# Values estimated by a neural network for materials that may not exist

[ML-r2SCAN+rVV10 with HSE06 band edges] titanium trisulfide (TiS3) (space group P21/m), bromine incorporated on the sulfur sublattice (Br_S) (remark: further charges may be stable): charge-state transition level (+1/0) referenced to the VBM = 0.98 eV
[ML-HSE06 + SOC] InP/Al0.8125In0.1875As heterojunction on a (110) AlP substrate (remark: this method failed a lab check): barrier height for holes going from InP to In0.1875Al0.8125As = 0.10 eV
[ML-r2SCAN+rVV10] amorphous As–P–Se (19 at.% As, 47 at.% P and 34 at.% Se) (remark: a learned potential made the glass): mass per unit volume = 3.70 g/cm^3
[an ML model of a learned potential] amorphous Ge–As–Se (31 at.% Ge, 13 at.% As and 56 at.% Se): density (d) = 4.30 g/cm^3
[ML-r2SCAN+rVV10] Ba6Mg2As2Te5 (space group R-3m), neutral vacant tellurium site (Vac_Te), μ_Te at the Te-rich limit: formation enthalpy = 4.46 eV
[ML-r²SCAN] amorphous SiO2/HfO2 with an oxide layer of 75% Ce and 25% Pr (remark: a learned potential made the glass; this method failed a lab check; the HfO2 is largely crystalline): threshold-voltage change (ΔV_TH) = -0.500 V
[ML-r²SCAN] Ta5Al3Ir2Rh5W5 (space group F-43m): plasma energy ħω_p = 2.49 eV
[ML-r2SCAN+rVV10 with HSE06 band edges] Ag(111)/Nb2O5(111) stack: n-type barrier height = 0.53 eV
[ML-r2SCAN+rVV10] AgAlO2(10-10) [P63/mmc] covered by YAg(110) [Pm-3m] (remark: this method failed a lab check): work of separation (WoS) = 2.46 J/m^2
[ML-r2SCAN+rVV10] La2Ir2Te (space group P63/mmc): G = 34.3 GPa
[ML-r²SCAN] Sc4Ru7Mg6 (space group I-43m): room-temperature resistivity = 78 μΩ-cm
[ML-r2SCAN+rVV10] amorphous H53B34Ti13 at 2.298 g/cm³ (remark: a learned potential made the glass): formation energy per atom (E_form) = -0.02 eV per atom
[ML-r²SCAN] PmGa3 (space group P63/mmc): G = 46.1 GPa
[ML-r²SCAN] amorphous Al–O–H (59 at.% Al, 8 at.% O and 33 at.% H, 2.113 g/cc) (remark: a learned potential made the glass): static dielectric constant = 12.1
[ML-r2SCAN+rVV10] Pm-3m NbIr3(100) on Fm-3m CdF2(111) (remark: this method failed a lab check): work of separation (WoS) = 1.58 J/m^2
[ML-r²SCAN] Y2OPtN (space group P4/mmm): plasma energy ħω_p = 4.78 eV